Surrogate-model predictions for real and hypothetical materials:

CeTiAs₂Se₂ (Imm2)
functional: ML-DFT (r2SCAN)
33 component of the elastic stiffness tensor in Voigt notation: 139 GPa

MnCoSn4 (I422)
functional: ML-DFT (r2SCAN)
A_U: 0.15

Ru₃Co (P4/mmm)
functional: ML-DFT (r2SCAN)
θ_D (from mean phonon frequency): 359 K

Pnnm CuSe₂(010)/P6₃/mmc Zr₂LaN(0001) interface
functional: ML-r²SCAN+rVV10
ΔΦ (CuSe₂ relative to Zr₂LaN): 1.1 eV